amorphous Al69Si17La14 oxide was studied in ML-DFT-r2SCAN (remark: a learned potential made the glass), where its E_form equals -3.2 eV/atom. Within ML-DFT-r2SCAN, a-Te0.83Y0.17O1.187N0.485 (remark: a learned potential made the glass) is found to have an E_form of -1.4 eV/atom. Within ML-DFT-r2SCAN, amorphous La40Si33Al27 oxynitride with 20% N (remark: a learned potential made the glass) is found to have an E_form of -2.9 eV/atom. a-Ge11Sb22Te55S12 was studied in ML-r²SCAN+D3 (remark: a learned potential made the glass), where its E_form equals 0.0 eV/atom. amorphous Ge15Sb18Se52S15 was studied in ML-r²SCAN+D3 (remark: a learned potential made the glass), where its E_form equals -0.2 eV/atom. amorphous Si59Mg33Y8 oxide was studied in ML-DFT-r2SCAN (remark: a learned potential made the glass), where its E_form equals -3.0 eV/atom. Within ML-r²SCAN+D3, a-As25Sb12Te40S23 (remark: a learned potential made the glass) is found to have an E_form of 0.0 eV/atom. a-Ga20Sb23Te57 was studied in ML-r²SCAN+D3 (remark: a learned potential made the glass), where its E_form equals -0.1 eV/atom.